Estimates, from a fitted model

Table. ML-estimated formation enthalpy [eV/atom].
RbHgBr$_{3}$: -1.19
YZnS3: -1.65
CoEuO$_{3}$: -2.42
Cs$_{3}$MnCl$_{7}$: -1.79
TlHO$_{2}$: -0.85
Cs$_{3}$La$_{4}$FeO$_{9}$: -2.86
YIn$_{2}$: -0.56
Mn$_{2}$Si$_{4}$Mo: -0.33
Hf$_{2}$O(AsO$_{4}$)$_{2}$: -2.61
strontium bromate: -0.82
Li$_{4}$Si: -0.24
Na$_{6}$V$_{4}$Cu$_{9}$O$_{22}$: -1.68
Zr$_{3}$ZnC$_{4}$N$_{8}$: -0.72
Sr$_{6}$Mg$_{3}$Fe$_{2}$O$_{12}$: -2.79
tin(IV) chloride: -1.07
TaNi$_{6}$: -0.23
Er2Ru2S2O13: -2.13
strontium orthogermanate: -2.86
Ce$_{5}$In$_{3}$: -0.51
CaFe(GeO$_{3}$)$_{2}$ (C2/c, monoclinic): -2.22
Ca$_{3}$MgCl$_{8}$: -2.61
La3TlO: -1.51
Ge$_{2}$H$_{2}$O$_{3}$: -1.19
MgRu: -0.02